Output of a DFT surrogate for known or invented materials (not first-principles results):

Task: estimate the ML-DFT-r2SCAN result for a (201̄) slab of monoclinic Bi₂(SO₄)₃ in C2/c.
Answer: ionization potential 8.22 eV

Task: estimate the ML-r2SCAN+rVV10 result for the (100) surface of Ca2ZnN2 in I4/mmm.
Answer: ionization potential 3.04 eV

Task: estimate the ML-r2SCAN+rVV10 result for the (11-20) surface of Nd2YIn3S9 in P63cm (remark: 4f levels left out).
Answer: ionization potential 6.09 eV

Q: What does ML-DFT-r2SCAN give for a (001) slab of tetragonal TaO(AsO₄) in P4/nmm?
A: The ionization potential is 8.94 eV.

Q: What does ML-r2SCAN+rVV10 give for the (100) surface of NaI in C2/c?
A: The ionization potential is 6.31 eV.

Task: estimate the ML-r2SCAN+U result for a (101̄) slab of monoclinic Li₃Cu₅O₄ in C2/m.
Answer: ionization potential 4.32 eV

Q: What does ML-r2SCAN+rVV10 give for the (10-1) surface of C13H14O5 in P21?
A: The ionization potential is 5.59 eV.

Task: estimate the ML-DFT-r2SCAN result for a (101) slab of monoclinic AlWO₅ in Pc.
Answer: ionization potential 7.81 eV

Q: What does ML-DFT-r2SCAN give for the (010) surface of Ge4OF6 in P212121?
A: The ionization potential is 6.64 eV.

Task: estimate the ML-DFT-PBEsol result for a (110) slab of cubic BaSrZnWO₆ in F4̄3m.
Answer: ionization potential 5.83 eV

Task: estimate the ML-DFT-r2SCAN result for a (100) slab of triclinic K₃BiO₄ in P1̄.
Answer: ionization potential 4.06 eV

Task: estimate the ML-r2SCAN+U result for the (1-10) surface of Ag2CuMnO4 in P1.
Answer: ionization potential 5.68 eV

Q: What does ML-DFT-r2SCAN give for a (112̄0) slab of trigonal YZrONS in P3m1?
A: The ionization potential is 4.74 eV.

Q: What does ML-DFT-r2SCAN give for a (0001) slab of trigonal RbNaHgF₆ in P312?
A: The ionization potential is 7.40 eV.

Task: estimate the ML-r2SCAN+rVV10 result for a (010) slab of orthorhombic InAlS₃ in Cmc2₁.
Answer: ionization potential 7.08 eV

Q: What does ML-DFT-r2SCAN give for a (101̄0) slab of hexagonal RaSrSn₆O₈ in P6̄2c?
A: The ionization potential is 4.84 eV.

Q: What does ML-DFT-r2SCAN give for a (001) slab of orthorhombic NaInSn₂ in P2₁2₁2₁?
A: The ionization potential is 3.83 eV.

Q: What does ML-DFT-r2SCAN give for a (010) slab of orthorhombic K₃AuSn₄ in Pmmn?
A: The ionization potential is 2.37 eV.

Task: estimate the ML-DFT-r2SCAN result for a (112̄3) slab of rhombohedral Rb₇NaSn₈O₁₂ in R32.
Answer: ionization potential 3.09 eV

Q: What does ML-r2SCAN+rVV10 give for the (0001) surface of Cs4Hf5O12 in P-3m1?
A: The ionization potential is 4.01 eV.

Task: estimate the ML-r2SCAN+U result for a (110) slab of tetragonal Sr₂TiO₄ in I4/mmm.
Answer: ionization potential 5.91 eV

Q: What does ML-DFT-r2SCAN give for a (001) slab of tetragonal TaVO₅ in P4₂/m?
A: The ionization potential is 8.83 eV.

Q: What does ML-r2SCAN+rVV10 give for a (110) slab of tetragonal KTl₂Y₃Te₂Se₄ in I4/mcm?
A: The ionization potential is 4.47 eV.

Q: What does ML-DFT-r2SCAN give for the (001) surface of Rb2KBa2F7 in I4/mmm?
A: The ionization potential is 6.15 eV.

Q: What does ML-DFT-r2SCAN give for a (112̄0) slab of rhombohedral YBO₃ in R3̄c?
A: The ionization potential is 6.38 eV.

Task: estimate the ML-DFT-r2SCAN result for a (101̄1) slab of hexagonal Ba₆Gd₂O₁₁ in P6₃/mmc.
Answer: ionization potential 3.05 eV

Q: What does ML-r2SCAN+rVV10 give for a (001) slab of monoclinic Ag₂HfSiO₅ in P2₁/c?
A: The ionization potential is 5.87 eV.

Q: What does ML-DFT-r2SCAN give for a (011̄2) slab of rhombohedral ThVN₃ in R3c?
A: The ionization potential is 4.62 eV.

Task: estimate the ML-r2SCAN+rVV10 result for a (100) slab of cubic PaFe₄P₁₂ in Im3̄.
Answer: ionization potential 5.01 eV

Q: What does ML-DFT-r2SCAN give for a (11̄0) slab of triclinic CaTi₁₁Sn₁₆O₃₉ in P1?
A: The ionization potential is 4.97 eV.

Task: estimate the ML-DFT-r2SCAN result for a (031) slab of orthorhombic MgCoIrS₄ in Imma.
Answer: ionization potential 4.99 eV

Q: What does ML-DFT-r2SCAN give for a (011̄2) slab of rhombohedral Al₂WN₄ in R3̄?
A: The ionization potential is 5.47 eV.